# Machine-learning estimates for possibly hypothetical materials (not calculations)

* Zn6MnGa (space group Pm-3, #200): ML-DFT-r2SCAN permittivity at 633 nm (ε1) -14.3
* Sn2AgB (space group P-3m1, #164): ML-DFT-r2SCAN permittivity at 633 nm (ε1) -15.2
* TiSc4W (space group C2/m, #12): ML-DFT-r2SCAN permittivity at 633 nm (ε1) 0.4
* Mg8RuSn2 (space group C2/m, #12): ML-DFT-r2SCAN permittivity at 633 nm (ε1) 3.0
* CaCoO3 (space group Pnma, #62): ML-r2SCAN+U permittivity at 633 nm (ε1) 1.0
* La4RuGa (space group F-43m, #216): ML-DFT-r2SCAN permittivity at 633 nm (ε1) -5.0
* Ir3Ga2Al (space group P4/mmm): ML-DFT-r2SCAN permittivity at 633 nm (ε1) 2.8
* TaRh2Ir (space group P4/mmm, #123): ML-DFT-r2SCAN permittivity at 633 nm (ε1) 19.0
* Sc2Ta8SnGe3Pd (space group P6_3/mmc, #194): ML-DFT-r2SCAN permittivity at 633 nm (ε1) 2.0
* Ti2Ga2CuPdRh2 (space group Cmmm, #65): ML-DFT-r2SCAN permittivity at 633 nm (ε1) 5.3
* HfFePd6 (space group P6_3/mmc, #194): ML-DFT-r2SCAN permittivity at 633 nm (ε1) 9.5
* Pd2Bi (space group C2/m, #12): ML-DFT-r2SCAN permittivity at 633 nm (ε1) -6.7
* CaMg2Cu (space group I4/mmm, #139): ML-DFT-r2SCAN permittivity at 633 nm (ε1) -17.6
* Ba8P5Se (space group I-4, #82): ML-DFT-r2SCAN permittivity at 633 nm (ε1) 9.6
* Zn5Ga3Os5Pt3 (space group Cmm2, #35): ML-DFT-r2SCAN permittivity at 633 nm (ε1) 0.7
* ZrTiAg4 (space group F-43m): ML-DFT-r2SCAN permittivity at 633 nm (ε1) -7.3